Estimates, from a fitted model

compound | ML-estimated volume per atom [Å³]
LuAl9Fe4Si6 | 14.27
La<sub>0.1</sub>Y<sub>1.9</sub>Zr<sub>2</sub>O<sub>7</sub> (P4<sub>3</sub>2<sub>1</sub>2, tetragonal) | 13.04
Y<sub>2</sub>Nb<sub>4</sub>Co<sub>3</sub>O<sub>14</sub>F<sub>4</sub> | 12.41
Ru2PtBr8 | 27.2
Sr2ErNbO6 | 13.92
TbAgBi | 25.4
La<sub>2</sub>SmClO<sub>4</sub> | 17.93
C4S3Br3N5 | 19.66